Estimates for ideal, clean interfaces

cubic YNiBi(110) on top of tetragonal HfO₂(101) / ML-predicted r2SCAN+rVV10 / work of separation: 1.42 J/m²